crystal  symmetry  method  remark  highest-frequency Γ mode without LO–TO splitting [cm^-1]
Nd5NaSe8  I-4, No. 82  ML-r²SCAN+rVV10  without LO-TO splitting  192
SrAuO2  C2/m  ML-DFT-r2SCAN  without LO-TO splitting  592
V4KO10F  Cm, No. 8  ML-DFT-r2SCAN  without LO-TO splitting  1081
In5AgTe4Se4  P-42m, No. 111  ML-r²SCAN+rVV10  without LO-TO splitting  213
Sr5B4SeO14  P21  ML-DFT-r2SCAN  without LO-TO splitting  1445
Ga3InO6  P63/mcm, No. 193  ML-r²SCANh  without LO-TO splitting  742
Ca3MnVO7  P21  ML-r²SCAN+U  without LO-TO splitting  808
Cu2Fe10Er6SiO28  P-1, No. 2  ML-r²SCANh  without LO-TO splitting  822
MnTiLuO5  P1, No. 1  ML-r²SCAN+U  without LO-TO splitting  757
Ru2ScZrBa4  Cmcm, No. 63  ML-DFT-r2SCAN  without LO-TO splitting  270
Pd3Pt4Ag2  P3m1  ML-DFT-r2SCAN  without LO-TO splitting  232
TaScFeO5  P-1, No. 2  ML-r²SCAN+U  without LO-TO splitting  823